Approximate values from a learned model for real and hypothetical materials

Lu2CoIr3Ga4 (space group P1) was studied in ML-r2SCAN, where its elastic constant (C13) equals 121 GPa.
SrAl3Si2 (space group P6/mmm, No. 191) was studied in ML-r2SCAN, where its interband ε2 (1.5 eV) equals 20.7.
Li15Mn2PCO14 (space group P3, No. 143) was studied in ML-r2SCAN+U, where its mean phonon frequency equals 440 cm-1.
Within ML-r2SCAN+rVV10, NiZr3O8 (space group R-3m) is found to have a distance to the next conduction band of 0.33 eV.
Ba2S3RhSn4 (space group P-4m2) was studied in ML-r2SCAN, where its lowest plasmon equals 12.2 eV.
Within ML-r2SCAN+rVV10 shifted to the HSE06 gap, Ba3SbN (space group P63/mmc, No. 194) is found to have a refractive index at long wavelengths of 2.95.
Si2ZnO4 (space group Cmce, No. 64) was studied in ML-r2SCAN, where its highest polar longitudinal frequency equals 1184 cm-1.
V3Os4Al (space group Im-3m, No. 229) was studied in ML-r2SCAN, where its reflectance (633 nm) equals 57.5 %.
PaOF3 (space group P212121, No. 19) was studied in ML-r2SCAN, where its universal anisotropy index equals 1.67.
MgTiIrSc (space group F-43m) was studied in ML-HSE06, where its predicted band gap with spin-orbit coupling equals 0.96 eV.
amorphous Si64H36 (2.090 g/cm3) was studied in ML-r2SCAN with HSE06's shift (remark: a learned potential made the glass; this method failed a lab check), where its refractive index at 633 nm equals 3.54.
Within ML-r2SCAN+rVV10, the Ra3Se2S(103) surface (space group Immm, No. 71) is found to have a predicted gap at face of 2.37 eV.